Mg (Im-3m), dilute Ga solute; ML-DFT (r2SCAN); heat of solution ΔH_sol from the pure element -0.24 eV
Al (Fm-3m), dilute Sr solute; ML-DFT (r2SCAN); heat of solution ΔH_sol from the pure element 1.71 eV
hexagonal Tb (#194), isolated W solute atom; ML-r2SCAN+rVV10; heat of solution ΔH_sol from the pure element 1.98 eV
face-centered cubic Au, isolated La solute atom; ML-DFT (r2SCAN); heat of solution ΔH_sol from the pure element -2.16 eV
W (Im-3m), dilute Mn solute; ML-DFT (r2SCAN); heat of solution ΔH_sol from the pure element 0.63 eV
fcc In, isolated Al solute atom; ML-DFT (r2SCAN); heat of solution ΔH_sol from the pure element 0.51 eV
cubic Mn (#213), isolated Sn solute atom; ML-DFT (r2SCAN); heat of solution ΔH_sol from the pure element -0.06 eV